# Surrogate-model predictions for possibly hypothetical materials (not calculations)

SrAg$_4$Ga$_2$ [Cmmm], (130)-oriented surface / ML-r²SCAN+rVV10 / work function: 3.82 eV
In$_{0.5625}$Al$_{0.3125}$Ga$_{0.125}$As/Al$_{0.6875}$Ga$_{0.3125}$As$_{0.1875}$P$_{0.8125}$ interface, strained to In$_{0.25}$Ga$_{0.75}$As (001) / ML-HSE06 with spin–orbit coupling (remark: this method failed a lab check) / conduction-band offset (Al$_{0.6875}$Ga$_{0.3125}$As$_{0.1875}$P$_{0.8125}$ minus In$_{0.5625}$Al$_{0.3125}$Ga$_{0.125}$As): 0.06 eV
Ir7Pd3 [C2/m], (001) surface / ML-r²SCAN+rVV10 / work function: 4.97 eV
Ge2O7SiSr [C2] / ML-r2SCAN meta-GGA (remark: without LO-TO splitting) / maximum zone-center phonon frequency (no LO-TO splitting): 980 cm⁻¹
TaPt2 on InP(110) / ML-r²SCAN with HSE06 band edges (remark: this method failed a lab check) / n-type SBH: 0.33 eV
film of Mg$_3$Hf on amorphous Al$_2$O$_3$, with 2 O/nm² at the interface / ML-r2SCAN meta-GGA (remark: a learned potential made the glass; this method failed a lab check) / effective gate work function φ$_m$,eff: 3.35 eV
Rb$_2$KAgCl$_4$ [Cmcm] / ML-r²SCAN+rVV10 (remark: without LO-TO splitting) / maximum zone-center phonon frequency (no LO-TO splitting): 219 cm⁻¹
PdTeCl$_2$ [P$\bar{1}$] / ML-r²SCAN and r²SCAN+rVV10 / ε(0): 18.7